Estimates, from a fitted model

Columns: ML-estimated band gap energy [electronvolts]; ML-estimated Debye temperature [K]; ML-estimated Youngs modulus [GPa]; ML-estimated bulk modulus B [GPa]
K0.05Li0.95O2 (potassium lithium oxide): 1.7, 480, 64, 35.9
LiZn2CoO4 (lithium zinc cobalt oxide): 2.4, 500, 170, 154
EuH3 (europium hydride): 2.0, 330, 71, 39.5
Ga2SnSiS6: 2.4, 250, 45.8, 31.4
Cs0.9Na0.1SmGeSe4: 2.2, 160, 31.0, 21.7
NiSbBrO2: 2.4, 230, 58, 39.7
Cr0.96Bi0.04AgP2S6: 1.3, 240, 39.6, 29.4
ZnGe0.2Si0.8As2 [I-42d]: 1.7, 340, 109, 74